ML estimates for materials that may not exist

Calculations on Rh (111)/WS₂ monolayer with ML-r2SCAN+rVV10 yield an unrelaxed interfacial cleavage energy of 1.4 J m⁻². With ML-r2SCAN+rVV10, we obtain for monolayer WSSe (Se side down) on HfSiS an unrelaxed interfacial cleavage energy of 0.3 J m⁻². With ML-r2SCAN+rVV10, we obtain for Sc (101̄0)/GaS monolayer an unrelaxed interfacial cleavage energy of 6.7 J m⁻². Calculations on VN (100)/MoS₂ monolayer with ML-r2SCAN+rVV10 yield an unrelaxed interfacial cleavage energy of 0.7 J m⁻². With ML-r2SCAN+rVV10, we obtain for Cu (111)/MoS₂ monolayer an unrelaxed interfacial cleavage energy of 1.0 J m⁻². With ML-r2SCAN+rVV10, we obtain for monolayer MoSSe (Se side down) on Au(100) an unrelaxed interfacial cleavage energy of 0.7 J m⁻². Calculations on Nb₂CS₂/PdSe₂ monolayer with ML-r2SCAN+rVV10 yield an unrelaxed interfacial cleavage energy of 0.3 J m⁻². With ML-r2SCAN+rVV10, we obtain for TiN (110)/PbI₂ monolayer an unrelaxed interfacial cleavage energy of 1.6 J m⁻². Calculations on Au (111)/BiOI monolayer with ML-r2SCAN+rVV10 yield an unrelaxed interfacial cleavage energy of 0.4 J m⁻². With ML-r2SCAN+rVV10, we obtain for monolayer ZrSe2 on TaSe2 an unrelaxed interfacial cleavage energy of 0.3 J m⁻². Calculations on NiSi₂ (111)/MoSe₂ monolayer with ML-r2SCAN+rVV10 yield an unrelaxed interfacial cleavage energy of 0.4 J m⁻². With ML-r2SCAN+rVV10, we obtain for TiS₂/α-In₂Se₃ monolayer (tetrahedral In down) an unrelaxed interfacial cleavage energy of 0.2 J m⁻². With ML-r2SCAN+rVV10, we obtain for Au (111)/WSe₂ monolayer an unrelaxed interfacial cleavage energy of 0.6 J m⁻². Calculations on In (001)/SnO monolayer with ML-r2SCAN+rVV10 yield an unrelaxed interfacial cleavage energy of 0.3 J m⁻². With ML-r2SCAN+rVV10, we obtain for HfN (100)/PbI₂ monolayer an unrelaxed interfacial cleavage energy of 1.7 J m⁻². Calculations on monolayer BiOBr on Tl(10-10) with ML-r2SCAN+rVV10 yield an unrelaxed interfacial cleavage energy of 0.3 J m⁻². Calculations on Fe (110)/MoSe₂ monolayer with ML-r2SCAN+rVV10 yield an unrelaxed interfacial cleavage energy of 1.4 J m⁻². Calculations on In (101)/PtTe₂ monolayer with ML-r2SCAN+rVV10 yield an unrelaxed interfacial cleavage energy of 0.6 J m⁻². Calculations on monolayer MoTe2 on Pt(111) with ML-r2SCAN+rVV10 yield an unrelaxed interfacial cleavage energy of 1.4 J m⁻². Calculations on VSe₂/PtS₂ monolayer with ML-r2SCAN+rVV10 yield an unrelaxed interfacial cleavage energy of 0.3 J m⁻². With ML-r2SCAN+rVV10, we obtain for monolayer GaTe on Pd(111) an unrelaxed interfacial cleavage energy of 1.4 J m⁻². Calculations on Cu (111)/HfS₂ monolayer with ML-r2SCAN+rVV10 yield an unrelaxed interfacial cleavage energy of 1.0 J m⁻². With ML-r2SCAN+rVV10, we obtain for monolayer BiOBr on Pt(110) an unrelaxed interfacial cleavage energy of 0.7 J m⁻². With ML-r2SCAN+rVV10, we obtain for Ga (010)/GeS monolayer an unrelaxed interfacial cleavage energy of 1.1 J m⁻².